Estimates for ideal, clean interfaces

Within estimated r²SCAN+rVV10, rhombohedral IrF3(10-14) covered by trigonal GeO2(10-11) is found to have an interfacial work of separation of 2.24 J/m2.